Machine-learning estimates, not calculations

- ZnSe (F-43m), W migration by the interstitial mechanism, zinc-blende, charge +2: ML-estimated r²SCAN migration barrier 1.04 eV
- 3C-SiC, Mg_i diffusion, doubly positive: ML-HSE06 migration barrier 2.46 eV
- zinc blende AlAs, Te_i diffusion, doubly negative: surrogate r²SCAN migration barrier 1.38 eV
- zinc blende ZnTe, Ti_i diffusion, net charge +4: estimated r²SCAN migration barrier 1.59 eV